# Neural-network predictions for known or invented materials (not simulated directly)

Q: What does ML-r²SCAN+rVV10 give for Ra2InSb2F (space group P-4m2)?
A: The G is 20.1 GPa.

Q: What does ML-r²SCAN give for InLu2H3Se3 (space group No. 9)?
A: The G is 38.4 GPa.

Q: What does ML-r²SCAN+U give for NaFeGe2O6 (space group C2/c) (at 300 K)?
A: The phonon thermal conductivity of the isotopically pure crystal is 3.7 W/(m·K).

Q: What does ML-r²SCAN give for V5Ge2Si (space group I4/mcm)?
A: The bulk modulus B0 is 172 GPa.

Q: What does ML-HSE06 + SOC give for In0.0625Al0.375Ga0.5625Sb/In0.625Ga0.375As on InAs(001) (remark: this method failed a lab check)?
A: The valence band step from In0.625Ga0.375As to In0.0625Al0.375Ga0.5625Sb is 0.37 eV.

Task: estimate the ML-r²SCAN result for amorphous Al0.79Mg0.12W0.09O1.58 (remark: a learned potential made the glass).
Answer: static dielectric constant 9.1

Task: estimate the ML-r²SCAN result for iodine in rhodium at 550 K.
Answer: ΔG_seg (bulk → GB) -1.33 eV

Task: estimate the ML-r²SCAN result for Rh4SnCuZnNb (space group No. 123).
Answer: E_f -0.48 eV per atom

Q: What does ML-r²SCAN+rVV10 give for Ag(111) on Ga2O3(010) (β-gallia structure) (remark: this method failed a lab check)?
A: The separation work is 1.25 J/m².

Q: What does ML-r²SCAN give for the HfO2–Pb3Os interface, with 2 O/nm² at the interface (remark: a learned potential made the glass; this method failed a lab check)?
A: The Φm,eff is 4.47 eV.

Task: estimate the ML-r²SCAN+rVV10 with HSE06 band edges result for the PtTe/1L-BiOCl contact (remark: this method failed a lab check).
Answer: n-type Schottky barrier 0.15 eV

Task: estimate the ML-r²SCAN result for ZnCa4O5 (space group No. 166) (temperature: 300).
Answer: average lattice thermal conductivity κL at room temperature without isotope scattering (Boltzmann transport equation, r2SCAN) 2.76 W/(m·K)